Estimates, from a fitted model

# ML-estimated band gap [eV]; ML-estimated Young's modulus [GPa]; ML-estimated enthalpy of formation from the elements [eV atom⁻¹]; ML-estimated shear modulus G [GPa]
Ba2ZrS2Se2 1.31 68 -2.14 27.7
B0.8Ga0.2As 1.77 230 -0.13 100
Lu0.1Ho0.9VO4 3.75 140 -3.19 54
Cs2EuSnSe4 1.84 24 -1.39 9.6
Sr3Eu4SiBr4O7 2.44 75 -3.12 29.4
Zn0.95Ca0.05Se 2.71 68 -0.91 25.7
YMn0.9Co0.1O3 1.42 180 -3.00 70
monoclinic Y0.8Mn0.2NbO4 (C2/c, monoclinic) 3.16 170 -3.27 65